Neural-network predictions for real and hypothetical materials (not simulated directly)

Q: What does ML-DFT-r2SCAN give for Cs4TeOsBr4F8 (space group P2221)?
A: The average electron effective mass is 33 m0.

Task: estimate the ML-DFT-PBEsol result for Sr2Mg3CuP4 (space group I4/mmm, No. 139).
Answer: bulk modulus 58 GPa

Q: What does ML-DFT-r2SCAN give for Ti2MoAlC8 (space group R3m, No. 160)?
A: The predicted energy gap is 0.0 eV.

Q: What does ML-r2SCAN+rVV10 with HSE06 band edges give for tetragonal Ir3Si(001) deposited on cubic BeSe(110) (remark: this method failed a lab check)?
A: The Schottky barrier Φn is 1.7 eV.

Q: What does ML-DFT-r2SCAN give for NdZr5Sb5PAu(113) (space group P-4m2, No. 115)?
A: The work function φ is 4.1 eV.

Q: What does ML-DFT-HSE06 give for Ni2MnZr3(PO4)6 (space group R3, No. 146)?
A: The predicted energy gap is 4.0 eV.

Q: What does ML-r2SCAN+D3 give for a-As0.14Sb0.31Se0.55 (remark: a learned potential made the glass)?
A: The energy of formation per atom is -0.1 eV per atom.

Task: estimate the ML-r2SCAN+U result for CoBO3 (space group R-3, No. 148).
Answer: G-modulus 152 GPa

Q: What does ML-r2SCAN+U give for PbFe2PaO8 (space group I-4m2, No. 119)?
A: The ħω_p is 1.4 eV.

Q: What does ML-r2SCAN+rVV10 with HSE06 band edges give for P42/mnm TaO2(100) on P-3m1 CaMg2Bi2(0001) (remark: this method failed a lab check)?
A: The Schottky barrier Φn is 0.9 eV.

Task: estimate the ML-r2SCAN+rVV10 result for amorphous As30Ge20S34Se16 (remark: a learned potential made the glass).
Answer: density 3.7 g/cc

Task: estimate the ML-DFT-r2SCAN result for the (11-22) surface of SrGa5 (space group P6/mmm).
Answer: r²SCAN adsorption energy of O -0.9 eV

Task: estimate the ML-r2SCAN, quasi-harmonic to first order result for Li2MgCuO4 (space group I-43m).
Answer: r2SCAN-calculated average linear thermal expansivity at room temperature 17 ppm/°C

Q: What does ML-DFT-r2SCAN give for BaGaSn (space group P-6m2, No. 187)?
A: The ΔEf is -0.7 eV per atom.

Q: What does ML-DFT-r2SCAN give for YAlN2 (space group Pmc21)?
A: The bulk modulus is 145 GPa.

Q: What does ML-DFT-r2SCAN give for ZnSiMoPb2O8 (space group Pm, No. 6) (remark: without LO-TO splitting)?
A: The highest-frequency Γ mode without LO–TO splitting is 1008 cm⁻¹.

Task: estimate the ML-DFT-r2SCAN result for Ga2HfS5 (space group P21/c).
Answer: predicted energy gap 1.7 eV

Q: What does an ML model of a dielectric-dependent hybrid with spin–orbit coupling give for β-In0.25Ga1.75O3/β-Al0.5In0.5GaO3 on β-In0.5Ga1.5O3(−201) (remark: this method failed a lab check)?
A: The conduction-band edge of β-Al0.5In0.5GaO3 above that of β-In0.25Ga1.75O3 is 0.3 eV.

Q: What does ML-HSE06 with spin–orbit coupling give for the In0.625Al0.25Ga0.125As/Al0.6875Ga0.3125As0.6875Sb0.3125 interface, coherently strained to (001)-oriented AlAs (remark: this method failed a lab check)?
A: The valence-band edge of In0.625Al0.25Ga0.125As above that of Al0.6875Ga0.3125As0.6875Sb0.3125 is -0.1 eV.

Q: What does ML-G0W0 with spin-orbit coupling give for SrCeGe2O7 (space group C2, No. 5)?
A: The predicted energy gap is 5.0 eV.

Task: estimate the ML-HSE06 with spin–orbit coupling result for the GaSb0.8125As0.1875/In0.75Al0.25As0.8125Sb0.1875 interface, coherently strained to (001)-oriented InAs (remark: this method failed a lab check).
Answer: conduction-band edge of In0.75Al0.25As0.8125Sb0.1875 above that of GaAs0.1875Sb0.8125 -0.3 eV

Q: What does ML-DFT-r2SCAN give for Al3CuGe3Au2F12 (space group R3c, No. 161)?
A: The predicted energy gap is 1.5 eV.

Q: What does ML-DFT-r2SCAN give for a neutral vacant Pu site (VPu) in Pu2Pt2Sn (space group P4/mbm, No. 127) (Pu-rich)?
A: The energy of formation is 3.0 eV.

Q: What does ML-r2SCAN+rVV10 give for the VTe2/monolayer ZrS3 contact?
A: The energy per unit area to separate the interface into unrelaxed slabs is 0.3 J/m2.

Q: What does ML-DFT-r2SCAN give for Tl3Al on amorphous HfO2 (remark: a learned potential made the glass)?
A: The work per unit area to separate the interface without relaxation is 0.8 J/m2.

Task: estimate the ML-DFT-r2SCAN result for CuNi3O6(1-10) (space group P-1, No. 2).
Answer: work function φ 6.2 eV

Task: estimate the ML-DFT-r2SCAN result for RbW19N30 (space group Amm2, No. 38).
Answer: predicted energy gap 0.0 eV

Q: What does ML-r2SCAN with HSE06 band edges give for a F substitutional on O (FO) in EuO2 (space group C2/c, No. 15) (remark: further charges may be stable)?
A: The charge-state transition level (+/0) referenced to the VBM is 1.2 eV.

Q: What does ML-r2SCAN with hybrid band edges give for amorphous Al0.9Y0.1O1.5/monolayer WSe2 (remark: a learned potential made the glass; this method failed a lab check)?
A: The electron injection barrier is 1.5 eV.

Task: estimate the ML-DFT (LDA) result for Ta4C3(101) (space group C2/m, No. 12).
Answer: surface energy 2.5 J/m2

Q: What does ML-DFT-r2SCAN give for BaH2SiP4O14 (space group P-1, No. 2)?
A: The average electron effective mass is 0.5 m0.

Task: estimate the ML-r2SCAN+rVV10 result for tetragonal MoO2(100) on cubic AgCl(100) (remark: this method failed a lab check).
Answer: W_sep 0.3 J/m2